Estimates for ideal, clean interfaces

Pm3̄m Ti₃InN(111)/Fm3̄m Al(110) stack / estimated r2SCAN+rVV10 / work per unit area to separate the interface into two free surfaces: 2.93 J m-2
Pnma SrV₂O₆(100)/Pnma CuSbS₂(001) stack / estimated r2SCAN+rVV10 / work per unit area to separate the interface into two free surfaces: 0.39 J m-2
La(111) on MoC(10−10) (tungsten carbide structure) / estimated r2SCAN+rVV10 (remark: this method has passed no lab check, and failed one on pairs that react) / reversible work per unit area to separate the interface into two free surfaces: 3.68 J m-2
Fm3̄m NiSi₂(111)/Pa3̄ PdSb₂(100) stack / estimated r2SCAN+rVV10 / work per unit area to separate the interface into two free surfaces: 1.34 J m-2
P2₁/m PbTi₃O₇(100)/F4̄3m CdSe(110) stack / estimated r2SCAN+rVV10 / work per unit area to separate the interface into two free surfaces: 0.41 J m-2
Fm-3m PbTe(100) on R-3 MgPSe3(0001) / estimated r2SCAN+rVV10 / work per unit area to separate the interface into two free surfaces: 0.28 J m-2
P4/mbm Mo₃B₂(100)/Pmn2₁ TaIrTe₄(001) stack / estimated r2SCAN+rVV10 / work per unit area to separate the interface into two free surfaces: 1.78 J m-2
I4₁md TaP(103)/Cmce CoGe₂(201) stack / estimated r2SCAN+rVV10 / work per unit area to separate the interface into two free surfaces: 2.3 J m-2